Values estimated by a neural network (not simulated directly):

formula, symmetry, method, remark, result
AuRh₂Gd₉O₁₈, R3̄c, ML-PBEsol+U, without LO-TO splitting, ω_max(Γ) 635 cm-1
ZrHf₂O₆, P1̄, ML-r2SCAN, -, conduction-band effective mass 1.79 m₀
ScGe on ZnO(10-10), -, ML-r²SCAN with HSE06 band edges, this method failed a lab check, electron Schottky barrier -0.30 eV
"Si–Y–Ti–O–N glass (19.3 at.% Si, 13.8 at.% Y, 6.3 at.% Ti, 38.2 at.% O and 22.4 at.% N)", -, an ML model of a learned potential, -, ρ_mass 3.90 g/cm3
Pbam Bi2Al4O9(100) on Pnma LaInO3(110), -, ML-r²SCAN+rVV10 with HSE06 band edges, -, Ev(film) - Ev(substrate) 0.15 eV
Fm3̄m Ag (100) contact to Pnma YFeO₃ (110), -, ML-r²SCAN+rVV10 with HSE06 band edges, this method failed a lab check, electron Schottky barrier 1.08 eV
"GaAs₁₋ₓSbₓ (x = 0.5)–In₀.₄₃₇₅Al₀.₅₆₂₅As₀.₅₆₂₅Sb₀.₄₃₇₅ heterointerface, pseudomorphic on GaSb(001)", -, ML-HSE06 with spin–orbit coupling, this method failed a lab check, Ev(first layer) - Ev(second layer) 0.40 eV
In3Ga2Bi, Pn-3m, ML-r2SCAN, -, ΔHf 0.11 eV atom⁻¹
"Si–Y–Al–O–N glass (14.8 at.% Si, 12.8 at.% Y, 11.3 at.% Al, 52 at.% O and 9.2 at.% N)", -, ML-r2SCAN, a learned potential made the glass, estimated band gap including tail states 3.76 eV
RuSc₂V₃, P4/mmm, ML-r2SCAN, -, ωp 2.66 eV
K₂CeP₂O₈, P3̄m1, ML-HSE06, -, estimated VBM–CBM gap 3.24 eV
Mg in Cu at 600 K, -, ML-r2SCAN, -, free energy of grain boundary segregation -0.46 eV